Ir1 Mg3 Y1 (C2/m, #12) / ML-DFT-r2SCAN / cohesive energy with spin-orbit coupling 3.51 eV/atom
Ba2 Se4 V1 (Pnn2, #34) / ML-r2SCAN+rVV10 shifted to the HSE06 gap / refractive index at 589 nm (along c) 2.59